These calculated values have been blurred a little, so none is exact

Formula; Space group; System; Method; Remark; Result
anatase titanium dioxide; I41/amd, no. 141; nitrogen–vacancy pair moving on the oxygen sublattice, q = +1; approximate r2SCAN meta-GGA; The lowest form's or the saddle's largest moves, in the smaller cell and then in HSE06, add up to over 0.8 Å, so HSE06's value is less sure; migration energy barrier along the [0 1 0] direction 1.4 eV
polar orthorhombic hafnium oxide; Pca21, no. 29; calcium hopping between interstitial positions, q = +2; approximate HSE06 hybrid DFT; r2SCAN's barrier changed by +0.47 eV from the smaller supercell to the larger, so it may not be converged in the cell's size; migration energy barrier along the [0 0 1] direction 2.48 eV
garnet YAG; Ia-3d, no. 230; phosphorus hopping between interstitial positions, q = -1; approximate r2SCAN meta-GGA; In r2SCAN a form with the displaced host atom further from the guest, or the host further rearranged, lies up to 0.3 eV below the lowest compact form; migration barrier in all three dimensions 0.95 eV
rhombohedral lanthanum aluminate; R-3c, no. 167; silver hopping between interstitial positions, q = +2, unpaired electrons: 1; approximate r2SCAN meta-GGA; -; migration barrier in all three dimensions 1.57 eV
aluminum arsenide; -; silver hopping between interstitial positions, q = +1; approximate r2SCAN meta-GGA; -; migration barrier in all three dimensions 0.78 eV
LiTaO3; R3c; F migration by the vacancy mechanism, rhombohedral, on O's site, paired with a vacancy of O, charge +1; approximate r2SCAN meta-GGA; -; migration barrier at least along [1 2 -1] 2 eV
tetragonal tin monoxide; P4/nmm, no. 129; zinc hopping between interstitial positions, q = 0; approximate HSE06 hybrid DFT; -; 2D migration barrier in the (0 0 1) plane 0.04 eV
indium phosphide; -; tungsten hopping between interstitial positions, q = +1, unpaired electrons: 1; approximate r2SCAN meta-GGA; "The search reached its limit of time before it had tried every likely hop, so a lower path is likelier than usual; If the spin changes on the way, to 3 unpaired electrons, the barrier in r2SCAN could be as low as 0.95 eV; If the spin changes on the way, to 3 unpaired electrons, the barrier in HSE06 could be as low as 0.78 eV"; migration barrier in all three dimensions 1.19 eV